Estimated by a model fitted to DFT

At the estimated HSE level, Si on Al's site next to interstitial Co in theta-Al2O3 in C2/m shows an E$_{b}$ for (Si$_\text{Al}$-Co$_\text{i}$) (q = 0) formed from Si$_\text{Al}$ (q = +1) + Co$_\text{i}$ (q = -1) (positive if bound) of 1.37 eV.
At the surrogate HSE level, a vacancy of Be next to interstitial Fe in wurtzite BeO in P63mc shows an E$_{b}$ for (V$_\text{Be}$-Fe$_\text{i}$) (q = +2) formed from V$_\text{Be}$ (q = 0) + Fe$_\text{i}$ (q = +2) (positive if bound) of 4.12 eV.
At the ML-estimated HSE level, a vacancy of N next to interstitial vanadium (V, which isn't a vacancy) in wurtzite AlN in P63mc shows an E$_{b}$ for neutral defects (positive if bound) of 2.87 eV.
According to ML-predicted HSE, the P$_\text{B}$-P$_\text{B}$ complex in hexagonal BN has an E$_{b}$ for (P$_\text{B}$-P$_\text{B}$) (q = -2) formed from P$_\text{B}$ (q = -1) + P$_\text{B}$ (q = -1) (positive if bound) of 1.07 eV.
According to ML-HSE, the La$_\text{Hf}$-N$_\text{i}$ complex in ferroelectric orthorhombic HfO$_{2}$ has an E$_{b}$ for (La$_\text{Hf}$-N$_\text{i}$) (q = +3) formed from La$_\text{Hf}$ (q = 0) + N$_\text{i}$ (q = +3) (positive if bound) of 0.91 eV.
At the surrogate HSE level, the Ca$_\text{Zr}$-Cd$_\text{Zr}$ complex in monoclinic ZrO$_{2}$ in P2$_{1}$/c, #14 shows an E$_{b}$ for (Ca$_\text{Zr}$-Cd$_\text{Zr}$) (q = 0) formed from Ca$_\text{Zr}$ (q = 0) + Cd$_\text{Zr}$ (q = 0) (positive if bound) of 0.9 eV.
At the ML-HSE level, P on C's site next to interstitial Cu in 4H-SiC in P63mc shows an E$_{b}$ for (P$_\text{C}$-Cu$_\text{i}$) (q = +2) formed from P$_\text{C}$ (q = +1) + Cu$_\text{i}$ (q = +1) (positive if bound) of -0.32 eV.
According to ML-estimated HSE, the Fe$_\text{i}$-Li$_\text{i}$ complex in Si has an E$_{b}$ for Fermi level at the valence band maximum (positive if bound) of -0.25 eV.